A fitted model's guesses for possibly hypothetical materials (not first-principles results)

formula	symmetry	case	method	remark	result
(111)-oriented BaCu6As2 surface	P4/mmm	-	ML-r2SCAN+D4	-	surface energy 0.95 J/m²
ZrBi2	C2/m	-	ML-r2SCAN+rVV10	-	predicted band gap 0.00 eV
TaNbH15N6Cl7	Pmn21	-	ML-r2SCAN+rVV10	-	mean electron effective mass 8.5 electron masses
amorphous Nb0.9Zr0.1O2.45 on top of 1L-MoS2	-	-	ML-r2SCAN with hybrid band edges	a learned potential made the glass; this method failed a lab check	electron barrier 0.45 eV
CeNiH4	Cmcm	-	ML-DFT (r2SCAN)	-	resistivity at 300 K 53 μΩ cm
amorphous germanium-silicon-selenium (22 at.% Ge, 23 at.% Si and 55 at.% Se)	-	-	ML-r2SCAN+rVV10	a learned potential made the glass	formation energy -0.23 eV/atom
chromium trioxide (CrO3)	P21/m	temperature: 300	ML-r2SCAN+D4	-	mean lattice thermal conductivity with one isotope of each element at 300 K by the Boltzmann equation in r2SCAN 4.6 W/(m K)
(01-12)-oriented Ca3Tl4 surface	R-3	-	ML-DFT (r2SCAN)	-	surface energy 0.58 J/m²
RbFrPdCl4	Pmmm	-	ML-r2SCAN+rVV10	-	hole mass 6.4 m_e
Ti6Sn5	Immm	-	ML-DFT (r2SCAN)	-	shear modulus 63 GPa
Zr4W3Os9	Pm-3m	-	ML-DFT (r2SCAN)	-	predicted band gap 0.00 eV
a-Ta-Ge-Al-O (cation ratio Ta:Ge:Al = 37:32:31)	-	-	ML-r2SCAN+rVV10	a learned potential made the glass	Young's modulus 85 GPa